Properties predicted by machine learning for materials that may not exist (not first-principles results).

stannite-type Cu2CdSnTe4(101) grown on SiC(110) [F-43m]
functional: ML-r²SCAN+rVV10
remark: this method failed a lab check
work per unit area to separate the interface into two free surfaces: 1.5 J m⁻²

Ba6CrO20TaTi5 in P2_1/c
functional: ML-r2SCAN meta-GGA
remark: without LO-TO splitting
highest Γ-point phonon frequency: 816 cm-1

amorphous Ca51Al42Ta7 oxide
functional: ML-r2SCAN meta-GGA
remark: a learned potential made the glass
total dielectric constant (electronic + ionic): 12

NiSb deposited on Si(110), with segregated Sb
functional: ML-r2SCAN meta-GGA
interfacial energy γ: 0.7 J m⁻²

Bi6O12Te in R-3
functional: ML-HSE06 hybrid DFT
ε_∞: 5.1

In0.125Ga0.875As0.875P0.125/In0.3125Ga0.6875As0.0625P0.9375 heterostructure grown on Al0.3125Ga0.6875As(001)
functional: ML-HSE06 with spin–orbit coupling
remark: this method failed a lab check
conduction band lineup (second layer measured from the first layer): 0.3 eV

ordered InSb0.5P0.5 in P-4m2
functional: ML-B3LYP
estimated VBM–CBM gap: 0.5 eV

Ca2O5Sb2 in P2_1/m
functional: ML-r2SCAN meta-GGA
hole effective mass m_p*: 1.3 m_e

amorphous Nb25S71As4
functional: ML-r²SCAN with HSE06's shift
remark: a learned potential made the glass; this method failed a lab check
estimated Tauc optical gap: 1.8 eV

a-(Ta2O5)0.421(Al2O3)0.333(TiO2)0.246
functional: ML-r²SCAN with HSE06's shift
remark: a learned potential made the glass; this method failed a lab check
estimated Tauc optical gap: 4.5 eV

MgZrO3 (magnesium zirconate) in R-3, (Mg_Zr + Zr_Mg) defect complex, charge: 0
functional: ML-r2SCAN meta-GGA
site-exchange energy for two neighboring atoms: 1.1 eV

As2Mg in I4_122, S_As
functional: ML-r²SCAN with HSE06 band edges
remark: further charges may be stable
ε(+1/0) − E_v: 1.2 eV

(001)-oriented AuBi2La surface in P4/nmm
functional: ML-r2SCAN meta-GGA
electron work function: 4.5 eV

Li3CdSbO5 in P-1
functional: ML-r2SCAN meta-GGA
ion-clamped dielectric constant (r²SCAN): 3.6

As7Mg16N24Re in Pm
functional: ML-r2SCAN meta-GGA
formation energy per atom: -0.6 eV per atom

Cu3Au on amorphous ZrO2
functional: ML-r2SCAN meta-GGA
remark: a learned potential made the glass
unrelaxed W_ad: 1.0 J m⁻²